We used a machine-learned model to estimate what the named method would give for every value below; these are not calculations or measurements. Some random noise has been added.

Q: What is the ML-estimated HSE06 neutral-pair binding energy for a defect pair in single-layer MoS₂ with an adsorbed niobium atom next to an added silver atom on top of the layer? A: about 0.9 eV.
Within the ML-estimated HSE06 approximation, the defect-pair binding energy (all species neutral, positive for attraction) for the Ru_Mo substitutional defect and a single zinc adatom on neighbouring sites in single-layer MoS₂ takes the value 1.51 eV.
ML-estimated HSE06 puts the E_bind for neutral pair from neutral constituents (> 0 is attractive) for a complex of F-site Se and W at an interstitial site in cubic calcium fluoride at 6.1 eV.
The ML-estimated HSE06 data give the Eb (positive if bound) for neutral defects for Te on As's site next to interstitial vanadium in zinc-blende GaAs (F-43m) as 0.55 eV.
For a complex of manganese substituting for Mo and a single bromine atom replacing S at nearest-neighbour separation in single-layer MoS₂, the neutral-state binding energy expected from ML-estimated HSE06 is 1.9 eV.
The ML-estimated HSE06 result for the complex binding energy (energy cost of separating the pair) for neutral pair from neutral constituents of the Pt interstitial neighboring the Pt interstitial (Pt_{i}–Pt_{i}) in Si2N2O (Cmc21, No. 36) is 2.33 eV.
Q: What is the ML-estimated HSE06 binding energy of the complex (isolated defects minus complex) for neutral defects for Bi on P's site next to Te on P's site in zinc-blende InP (F-43m)? A: 0.4 eV.
The table lists the ML-estimated HSE06 E_bind (energy cost of separating the pair) for neutral pair from neutral constituents for La on Sr's site next to Sb on Ti's site in tetragonal SrTiO3 (I4/mcm) as 0.62 eV.
Using ML-estimated HSE06, we find that the binding energy (positive if they attract) (between neutral defects) for interstitial Cu next to interstitial H in 4H-SiC (P63mc) is about 1.4 eV.
We report the ML-estimated HSE06 binding energy of the complex for neutral defects (isolated defects minus complex) for the Mo–As complex (Mo_Ga–As_O) in beta-Ga2O3 (C2/m) as -0.1 eV.
In the case of the complex formed by an Al atom occupying a N lattice site and Cl at an interstitial site (Al_N–Cl_i) in disilicon dinitride oxide (Si2N2O) (Cmc21, orthorhombic), the complex binding energy (neutral pair from neutral constituents, energy cost of separating the pair) from ML-estimated HSE06 is 2.73 eV.
For the binding energy (positive if they attract) (between neutral defects) for a Co–Zr defect pair (Co_Hf–Zrᵢ) in hafnon (HfSiO₄), the ML-estimated HSE06 value is 11.62 eV.
In this work, the pairing energy (positive = bound) for neutral pair from neutral constituents for the lithium-oxygen pair (Liᵢ–O_{C}) in C (carbon) (Fd-3m) at the ML-estimated HSE06 level is about 2.96 eV.
Turning to P on O's site next to interstitial Mo in ZrSiO4 (I41/amd), the ML-estimated HSE06 binding energy (positive if they attract) (between neutral defects) amounts to 4.94 eV.
